Estimated by a model fitted to DFT

Fm-3m HfC(100) on Fm-3m TaC(100) | ML-estimated r2SCAN+rVV10 | work per unit area to separate the interface into two free surfaces 4.28 J/m^2
Fm-3m Pt(100) on Pnma Pt2Ge3(100) | ML-estimated r2SCAN+rVV10 | work per unit area to separate the interface into two free surfaces 4.07 J/m^2
RuO2(100) (P42/mnm) on Pb(111) (Fm-3m) | ML-estimated r2SCAN+rVV10 | work per unit area to separate the interface into two free surfaces 1.16 J/m^2
P63/mcm Zr5Si3(0001) on P-3m1 Pr2O2Se(0001) | ML-estimated r2SCAN+rVV10 (remark: this method failed a lab check: work of separation) | work per unit area to separate the interface into two free surfaces 1.85 J/m^2
C2/m NbSb2(20-1) on R3m InSe(0001) | ML-estimated r2SCAN+rVV10 (remark: this method failed a lab check: work of separation) | work per unit area to separate the interface into two free surfaces 0.26 J/m^2
CuPN2(101) (I-42d) on PbTe(100) (Fm-3m) | ML-estimated r2SCAN+rVV10 | work per unit area to separate the interface into two free surfaces 1.42 J/m^2
Pmmn TaNi3(001) on Fdd2 PtF4(100) | ML-estimated r2SCAN+rVV10 (remark: this method failed a lab check: work of separation) | work per unit area to separate the interface into two free surfaces 2.41 J/m^2
Fm-3m LaS(100) on Pm-3m YPt3(100) | ML-estimated r2SCAN+rVV10 | work per unit area to separate the interface into two free surfaces 3.28 J/m^2
Pt3Si(11-1) (C2/m) on Co2FeAl(110) (Fm-3m) | ML-estimated r2SCAN+rVV10 | work per unit area to separate the interface into two free surfaces 3.99 J/m^2
SrF2(110) (Fm-3m) on PbS(110) (Fm-3m) | ML-estimated r2SCAN+rVV10 | work per unit area to separate the interface into two free surfaces 0.61 J/m^2
LaMg(100) (Pm-3m) on LaZn5(10-10) (P6/mmm) | ML-estimated r2SCAN+rVV10 | work per unit area to separate the interface into two free surfaces 2.32 J/m^2
Mo2B(001) (I4/mcm) on BeTe(100) (F-43m) | ML-estimated r2SCAN+rVV10 (remark: this method failed a lab check: work of separation) | work per unit area to separate the interface into two free surfaces 2.71 J/m^2
Ta(110) (Im-3m) on LuNbO4(110) (C2/c) | ML-estimated r2SCAN+rVV10 (remark: this method failed a lab check: work of separation) | work per unit area to separate the interface into two free surfaces 1.53 J/m^2
Ta3AlC2(0001) (P63/mmc) on Ti2AlN(0001) (P63/mmc) | ML-estimated r2SCAN+rVV10 | work per unit area to separate the interface into two free surfaces 6.26 J/m^2
Fm-3m ThP(100) on P63/mmc Ho(10-11) | ML-estimated r2SCAN+rVV10 | work per unit area to separate the interface into two free surfaces 1.88 J/m^2
TaN-terminated TaN(0001) (ε-TaN structure)/Al3Sc(111) interface | ML-estimated r2SCAN+rVV10 (remark: this method has passed no lab check, and failed one on pairs that react) | reversible work per unit area to separate the interface into two free surfaces 2.68 J/m^2
Ir(111) (Fm-3m) on MgV2O6(001) (C2/m) | ML-estimated r2SCAN+rVV10 (remark: this method failed a lab check: work of separation) | work per unit area to separate the interface into two free surfaces 1.27 J/m^2
P4/mbm Nb3B2(110) on Fm-3m Li2O(111) | ML-estimated r2SCAN+rVV10 (remark: this method failed a lab check: work of separation) | work per unit area to separate the interface into two free surfaces 1.63 J/m^2
BaNbO3(100) (Pm-3m) on Al(111) (Fm-3m) | ML-estimated r2SCAN+rVV10 | work per unit area to separate the interface into two free surfaces 1.48 J/m^2
NaF(001) (rock salt type)/Ca(001) interface | ML-estimated r2SCAN+rVV10 (remark: this method failed a lab check: a work of adhesion's change between two substrates) | reversible work per unit area to separate the interface into two free surfaces 0.37 J/m^2
Zr3AlN(010) (Cmcm) on NbAs2(001) (C2/m) | ML-estimated r2SCAN+rVV10 | work per unit area to separate the interface into two free surfaces 5.3 J/m^2
Pm-3m TmIn3(111) on P-3m1 SnSe2(0001) | ML-estimated r2SCAN+rVV10 (remark: this method failed a lab check: work of separation) | work per unit area to separate the interface into two free surfaces 1.14 J/m^2
Im-3m Nb(110) on I4/m Nb5Te4(100) | ML-estimated r2SCAN+rVV10 | work per unit area to separate the interface into two free surfaces 1.43 J/m^2
NbAu2(11-20) (P6/mmm) on RuS2(100) (Pa-3) | ML-estimated r2SCAN+rVV10 (remark: this method failed a lab check: work of separation) | work per unit area to separate the interface into two free surfaces 2.21 J/m^2
ZnO(10-10) (P63mc) on GdVO4(110) (I41/amd) | ML-estimated r2SCAN+rVV10 | work per unit area to separate the interface into two free surfaces 1.01 J/m^2
Sb2Te(0001) (P-3m1) on ScAl3(111) (Pm-3m) | ML-estimated r2SCAN+rVV10 | work per unit area to separate the interface into two free surfaces 0.92 J/m^2
SrAg5(0001) (P6/mmm) on LaBO3(011) (Pnma) | ML-estimated r2SCAN+rVV10 (remark: this method failed a lab check: work of separation) | work per unit area to separate the interface into two free surfaces 1.14 J/m^2
WC(11-20) (P-6m2) on Li2PdO2(011) (Immm) | ML-estimated r2SCAN+rVV10 (remark: this method failed a lab check: work of separation) | work per unit area to separate the interface into two free surfaces 1.33 J/m^2
HoRh(110) (Pm-3m) on MgSb2O6(001) (P42/mnm) | ML-estimated r2SCAN+rVV10 (remark: this method failed a lab check: work of separation) | work per unit area to separate the interface into two free surfaces 3.88 J/m^2
PdCu3(110) (Pm-3m) on VP(10-10) (P63/mmc) | ML-estimated r2SCAN+rVV10 | work per unit area to separate the interface into two free surfaces 2.67 J/m^2
Ni2In3(0001) (P-3m1) on Ti3Al(0001) (P63/mmc) | ML-estimated r2SCAN+rVV10 | work per unit area to separate the interface into two free surfaces 2.7 J/m^2
TaSb2(10-1) (C2/m) on Ta3AlC2(0001) (P63/mmc) | ML-estimated r2SCAN+rVV10 | work per unit area to separate the interface into two free surfaces 2.46 J/m^2